Predictions of a model fitted to DFT (not first-principles results).

formula  symmetry  functional  estimated energy gap [eV]
monoclinic ThZrSe6  Pm  ML-HSE06  1.32
monoclinic Ba3ThRu2O9  C2/c  ML-HSE06  1.71
SnV8O21  P21  ML-HSE06  1.90
tetragonal Y8V5SiSe3S11  I4/mmm  ML-HSE06  0.17